Machine-learning estimates, not calculations

{"formula": "orthorhombic Ir₃Si₄(100) covered by hexagonal Re(101̄0)", "xc": "surrogate r2SCAN+rVV10", "work of separation W_sep [J/m^2]": 4.12}
{"formula": "cubic Mg₂Si(110) covered by orthorhombic SrSn(111)", "xc": "surrogate r2SCAN+rVV10", "remark": "this method failed a lab check: work of separation", "work of separation W_sep [J/m^2]": 1.04}
{"formula": "Pt(001) coating on Al-terminated 312 MAX-type Ti₃AlC₂(0001)", "xc": "surrogate r2SCAN+rVV10", "remark": "this method has passed no lab check, and failed one on pairs that react", "work of separation W_sep [J/m^2]": 5.58}
{"formula": "hexagonal CaP(101̄0) covered by orthorhombic ScGe₂(021)", "xc": "surrogate r2SCAN+rVV10", "remark": "this method failed a lab check: work of separation", "work of separation W_sep [J/m^2]": 1.58}
{"formula": "cubic ErSb(100) covered by body-centered cubic V(100)", "xc": "surrogate r2SCAN+rVV10", "work of separation W_sep [J/m^2]": 2.85}
{"formula": "P-62m Pt2Ge(10-10) on P4/nmm HfSiS(001)", "xc": "surrogate r2SCAN+rVV10", "work of separation W_sep [J/m^2]": 1.21}
{"formula": "half-Heusler ZrCoBi(110) covered by hexagonal AuSn(0001)", "xc": "surrogate r2SCAN+rVV10", "remark": "this method failed a lab check: work of separation", "work of separation W_sep [J/m^2]": 2.15}
{"formula": "R-3m HgIn(01-12) on R-3m Ba2PCl(10-14)", "xc": "surrogate r2SCAN+rVV10", "remark": "this method failed a lab check: work of separation", "work of separation W_sep [J/m^2]": 0.95}
{"formula": "I4/mcm CuAl2(110) on F-43m ZnTe(111)B", "xc": "surrogate r2SCAN+rVV10", "remark": "this method failed a lab check: work of separation", "work of separation W_sep [J/m^2]": 0.9}
{"formula": "hexagonal MgTe(101̄0) covered by face-centered cubic Pt(100)", "xc": "surrogate r2SCAN+rVV10", "remark": "this method failed a lab check: work of separation", "work of separation W_sep [J/m^2]": 2.14}
{"formula": "hexagonal Ta₃AlC₂(0001) covered by hexagonal Cd(0001)", "xc": "surrogate r2SCAN+rVV10", "work of separation W_sep [J/m^2]": 3.29}
{"formula": "stannite-type Cu₂CdSnTe₄(103) covered by tetragonal TiAl(110)", "xc": "surrogate r2SCAN+rVV10", "remark": "this method failed a lab check: work of separation", "work of separation W_sep [J/m^2]": 1.81}
{"formula": "Pnma Ru2Si(010) on Fd-3m Gd2Ti2O7(110)", "xc": "surrogate r2SCAN+rVV10", "remark": "this method failed a lab check: work of separation", "work of separation W_sep [J/m^2]": 1.06}
{"formula": "C2/c Y2MoO6(010) on P-31m BaSb2O6(10-11)", "xc": "surrogate r2SCAN+rVV10", "work of separation W_sep [J/m^2]": 1.49}
{"formula": "orthorhombic SrCaSn(100) covered by cubic FeNi₃(100)", "xc": "surrogate r2SCAN+rVV10", "remark": "this method failed a lab check: work of separation", "work of separation W_sep [J/m^2]": 1.61}
{"formula": "rhombohedral PdCoO₂(011̄2) covered by hexagonal NbAu₂(101̄0)", "xc": "surrogate r2SCAN+rVV10", "work of separation W_sep [J/m^2]": 3.92}